{"compound": "Br2MnN3", "space_group": "Cmce", "method": "ML-r2SCAN", "highest LO phonon frequency at Γ [cm^-1]": 2276}
{"compound": "Ba3NiNb2O9", "space_group": "P-3m1", "method": "ML-r2SCAN+U", "highest LO phonon frequency at Γ [cm^-1]": 804}
{"compound": "CaLaSbTe", "space_group": "R3m", "method": "ML-r2SCAN+rVV10", "highest LO phonon frequency at Γ [cm^-1]": 203}
{"compound": "TlAsP2S6", "space_group": "P2_1", "method": "ML-r2SCAN", "highest LO phonon frequency at Γ [cm^-1]": 635}